compound	space group	system	theory	remark	result
Te8Se92 glass (at.%)	-	-	ML-r2SCAN+rVV10	a learned potential made the glass	per-atom formation energy 0.10 eV atom⁻¹
Li/4H-SiC(000-1) interface	-	-	ML-r2SCAN with HSE06 band edges	this method failed a lab check	Schottky barrier height for electrons 2.36 eV
trigonal Ca3P6O6N8	No. 147	N-site Si (Si(N))	ML-hybrid DFT (HSE06)	further charges may be stable	(0/+1) CTL above the VBM 2.64 eV
orthorhombic Ca5Au6Zn	No. 71	-	ML-DFT (r2SCAN)	-	heat of formation -0.71 eV atom⁻¹